Estimated by a model fitted to DFT

P63/mmc AuSn(10-11) on Fm-3m YH2(111); ML-r2SCAN+rVV10; work of separation 1.6 J/m²
platinum (001)–hafnium oxide (001) (baddeleyite type) interface; ML-r2SCAN+rVV10 (remark: this method failed a lab check: a work of adhesion's change between two substrates); work of separation 1.5 J/m²
P63/mmc Ru(0001) on Pnma YScO3(110); ML-r2SCAN+rVV10 (remark: this method failed a lab check: work of separation); work of separation 1.5 J/m²
FeAl6 (001) deposited on NbRu (101); ML-r2SCAN+rVV10; work of separation 3.7 J/m²
Pm-3n V3Sb(111) on P6322 Ni3N(0001); ML-r2SCAN+rVV10; work of separation 4.9 J/m²
Ti2AlC (0001) deposited on gallium (001); ML-r2SCAN+rVV10; work of separation 3.7 J/m²
P63/mcm Y5Ge3(10-10) on P6322 SrTa4O11(10-12); ML-r2SCAN+rVV10 (remark: this method failed a lab check: work of separation); work of separation 2.6 J/m²
dysprosium dihydride (110) deposited on chromium (111); ML-r2SCAN+rVV10; work of separation 2.2 J/m²